Surrogate-model predictions

[ML-predicted hybrid DFT (HSE06)] bixbyite In2O3, calcium replacing indium complexed with copper replacing indium: binding energy (positive if they attract) (Ca_In(-1) + Cu_In(0) → Ca_In–Cu_In(-1)) = 0.38 eV
[surrogate hybrid DFT (HSE06)] zinc oxide (ZnO), beryllium replacing zinc complexed with nitrogen replacing oxygen (remark: shallow levels aren't counted): transition level above valence band (+4/+3) = 0.07 eV
[ML-hybrid DFT (HSE06)] monoclinic ZrO2, carbon replacing oxygen complexed with a sodium interstitial (remark: shallow levels aren't counted): transition level above valence band (+5/+4) = 2.71 eV
[estimated DFT (r2SCAN)] zinc-blende ZnS, interstitial silicon (Si_i) diffusion, charge state -2: migration barrier = 0.91 eV
[ML-predicted hybrid DFT (HSE06)] beta-Si3N4 (space group P63/m), O on N's site next to interstitial Li (remark: shallow levels aren't counted): transition level above valence band (0/-2) = 4.43 eV
[ML-predicted hybrid DFT (HSE06)] BN (space group F-43m), Ga on B's site next to interstitial Cu (remark: shallow levels aren't counted): transition level below conduction band (+1/0) = 1.41 eV
[estimated hybrid DFT (HSE06)] beta-Ga2O3 (space group C2/m), molybdenum replacing gallium complexed with a carbon interstitial (remark: shallow levels aren't counted): transition level above valence band (+2/+1) = 2.33 eV
[ML-hybrid DFT (HSE06)] α-quartz SiO2, oxygen vacancy complexed with a nitrogen interstitial: binding energy (positive if they attract) (Fermi level at mid-gap) = 2.67 eV
[estimated hybrid DFT (HSE06)] baddeleyite-type HfO2, phosphorus replacing oxygen complexed with a hafnium vacancy: binding energy (positive if they attract) (P_O(+1) + v_Hf(-4) → P_O–v_Hf(-3)) = 3.11 eV
[surrogate hybrid DFT (HSE06)] 3C-SiC, tin replacing silicon complexed with a hydrogen interstitial: binding energy (positive if they attract) (Sn_Si(0) + H_i(+1) → Sn_Si–H_i(+1)) = 0.17 eV
[ML-hybrid DFT (HSE06)] rhombohedral LaAlO3, interstitial silicon (Si_i) diffusion, charge state 0: migration barrier = 1.31 eV
[ML-estimated hybrid DFT (HSE06)] theta-Al2O3, yttrium replacing aluminum complexed with a fluorine interstitial: binding energy (positive if they attract) (Fermi level at the valence band's top) = 0.47 eV
[ML-predicted hybrid DFT (HSE06)] HfZrO4 (space group Pc), B on Zr's site next to Lu on Hf's site, an ordered alloy: binding energy (positive if they attract) (B_Zr(-3) + Lu_Hf(-1) → B_Zr–Lu_Hf(-4)) = -0.19 eV
[estimated hybrid DFT (HSE06)] molybdenite (MoS2) (space group P6_3/mmc), sulfur vacancy complexed with a lithium interstitial: binding energy (positive if they attract) (v_S(-1) + Li_i(+1) → v_S–Li_i(0)) = 0.75 eV
[ML-hybrid DFT (HSE06)] indium phosphide (InP), beryllium interstitial complexed with a hydrogen interstitial (remark: shallow levels aren't counted): transition level above valence band (+3/+1) = 0.16 eV
[estimated hybrid DFT (HSE06)] zinc-blende CdTe (space group F-43m), I on Te's site next to interstitial F: binding energy (positive if they attract) (I_Te(+1) + F_i(-1) → I_Te–F_i(0)) = 0.5 eV